Estimates, from a fitted model

For each compound: ML-estimated band gap [eV]; ML-estimated rigidity modulus [GPa]; ML-estimated volume per atom [Å³/atom]; ML-estimated bulk modulus [GPa]; ML-estimated room-temperature thermal conductivity [W m⁻¹ K⁻¹]
calcium arsenide (Ca3As2): 1.6 24.8 28.2 44.5 2.84
Cd0.69Zn0.31O: 2.6 37.4 12.97 136 6.4
AlP4HO12: 8.1 29.5 12.31 38.5 2.46
HgBi2H2Br2F20: 3.8 8.4 15.04 19.9 0.51
EuCu2GeO4: 2.1 37.1 13.48 94 2.43
GdTl3Sn2Se6: 0.9 16.6 28.5 32.8 0.473
Nd2CdCu2Sn2S9: 1.6 29.8 21.6 65 0.90
BaSO3: 5.9 24.6 16.12 52 2.42
KCo2BiO5: 1.1 44.0 13.03 92 2.77
Pnma SbBrO: 3.0 14.5 22.7 24.6 1.48
R3c CaMnSiH3Cl3O: 4.5 14.0 17.51 27.1 1.22
Ba0.4Sr1.6V3Se5O18: 2.4 26.9 14.35 46.0 1.27
CI3: 2.4 5.4 36.1 9.0 1.43
Li2Ho2Ti2Cu3O11: 1.9 69 10.69 124 2.78
KSmCdSe3: 2.4 16.2 29.1 28.6 1.13
LuAgSe2: 1.8 24.2 24.1 58 0.95